A substitutional C impurity at the O site (C_{O}) in high-pressure CsB₅O₈ (in the growth that favours it most) was studied in ML-r²SCAN with HSE06 band edges (remark: further charges may be stable), where its formation energy for E_F in the middle of the band gap equals 3.7 eV.